formula & functional & remark & formation energy per atom [eV/atom] \\
\hline
a-Ge25Si16Te27Se32 & ML-r²SCAN+D3 & a learned potential made the glass & -0.11 \\
amorphous Sb92Ti8 oxide & ML-r²SCAN & a learned potential made the glass & -1.84 \\
amorphous Sb59Sr41 oxide & ML-r²SCAN & a learned potential made the glass & -2.31 \\
amorphous As50Mg30Y20 oxynitride with 7% N & ML-r²SCAN & a learned potential made the glass & -2.52 \\
amorphous As53Al32Sc15 oxynitride with 34% N & ML-r²SCAN & a learned potential made the glass & -1.96 \\
amorphous As78Sc22 oxide & ML-r²SCAN & a learned potential made the glass & -2.19 \\
a-As28Ge21Te51 & ML-r²SCAN+D3 & a learned potential made the glass & 0.09 \\
a-As19Ga19Si12Te40Se10 & ML-r²SCAN+D3 & a learned potential made the glass & -0.13 \\
amorphous 71La2O3·29Al2O3 & ML-r²SCAN & a learned potential made the glass & -3.42 \\
a-Ge32Ga3Te65 & ML-r²SCAN+D3 & a learned potential made the glass & 0.04 \\
a-Si0.92La0.08O1.425N0.356 & ML-r²SCAN & a learned potential made the glass & -2.53 \\
amorphous Si89Sr7Ta4 oxide & ML-r²SCAN & a learned potential made the glass & -2.95 \\
amorphous 70.1MgO-29.9La2O3 (mol%) & ML-r²SCAN & a learned potential made the glass & -3.07 \\
amorphous Si76Sc24 oxynitride with 28% N & ML-r²SCAN & a learned potential made the glass & -2.49 \\
amorphous Sr49Ta30Si21 oxide & ML-r²SCAN & a learned potential made the glass & -3.18 \\
amorphous 23.5Ta2O5-39.5SiO2-37TiO2 (mol%) & ML-r²SCAN & a learned potential made the glass & -2.91 \\
a-Ge29Sb9Se45S17 & ML-r²SCAN+D3 & a learned potential made the glass & -0.20 \\
a-Mg0.56Si0.44O1.12N0.213 & ML-r²SCAN & a learned potential made the glass & -2.60 \\
amorphous As83Sr17 oxynitride with 18% N & ML-r²SCAN & a learned potential made the glass & -1.77 \\
amorphous 83SiO2-17SrO (mol%) & ML-r²SCAN & a learned potential made the glass & -2.99 \\
a-Ge37As4Se49S10 & ML-r²SCAN+D3 & a learned potential made the glass & -0.17 \\
a-Ge17Si23Sb26Te30Se4 & ML-r²SCAN+D3 & a learned potential made the glass & 0.06 \\
amorphous Sb82Sc18 oxide & ML-r²SCAN & a learned potential made the glass & -2.04 \\
amorphous Si71Ta20Y9 oxynitride with 36% N & ML-r²SCAN & a learned potential made the glass & -2.22 \\
a-Si13Sb6Te81 & ML-r²SCAN+D3 & a learned potential made the glass & 0.07 \\
a-Ga41Sb9Se40S10 & ML-r²SCAN+D3 & a learned potential made the glass & -0.53 \\
a-Ge19As15Se66 & ML-r²SCAN+D3 & a learned potential made the glass & -0.11 \\
a-Si23Ga58Te19 & ML-r²SCAN+D3 & a learned potential made the glass & -0.22 \\
a-As31Ge9S40Si20 & ML-r²SCAN+D3 & a learned potential made the glass & -0.27 \\
a-Si0.53Al0.24Sr0.23O0.825N0.55 & ML-r²SCAN & a learned potential made the glass & -2.30 \\
a-Si0.49Al0.44Y0.07O1.143N0.402 & ML-r²SCAN & a learned potential made the glass & -2.51 \\
a-Mg0.53Si0.41Sc0.06O1.234N0.137 & ML-r²SCAN & a learned potential made the glass & -2.77 \\